Approximate values from a learned model for materials that may not exist (not first-principles results):

an ML model of the study of a defect (r2SCAN+rVV10, against HSE06's band edges) run on MgTe (F-43m), As on Te's site (remark: further charges may be stable) finished: ΔHf of the defect at EF = E_VBM + Eg/2 in its most favorable growth limit = 0.63 eV
ML-r2SCAN+rVV10 with HSE06 band edges run on K₃Sb (Fm3̄m), Ba(K), optimal growth conditions for forming the defect (remark: further charges may be stable) finished: E_form (EF at midgap) = -0.17 eV